Estimated by a model fitted to DFT

## Ti₂AlN (0001) deposited on Tb (10-10)
ML-estimated r2SCAN+rVV10 results
W_sep: 2.82 J/m²

## Mg (0001) deposited on ThCl₄ (101)
ML-estimated r2SCAN+rVV10 results
remark: this method failed a lab check: work of separation
W_sep: 0.17 J/m²

## DyCl₃ (010) deposited on BiI₃ (01-12)
ML-estimated r2SCAN+rVV10 results
W_sep: 0.2 J/m²

## P63/mmc Hf(0001) on P4/nmm BiOF(001)
ML-estimated r2SCAN+rVV10 results
remark: this method failed a lab check: work of separation
W_sep: 2.46 J/m²

## SrGa₂Te₄ (110) deposited on BAs (111)B
ML-estimated r2SCAN+rVV10 results
W_sep: 1.06 J/m²

## Fd-3m LaRh2(100) on Pm-3m SrTiO3(100)
ML-estimated r2SCAN+rVV10 results
remark: this method failed a lab check: work of separation
W_sep: 2.17 J/m²

## MgF₂ (100) deposited on BaBiO₃ (111)
ML-estimated r2SCAN+rVV10 results
W_sep: 1.16 J/m²

## Ce(001) on Ni2B(112) (CuAl2 structure)
ML-estimated r2SCAN+rVV10 results
remark: this method has passed no lab check, and failed one on pairs that react
W_sep: 3.91 J/m²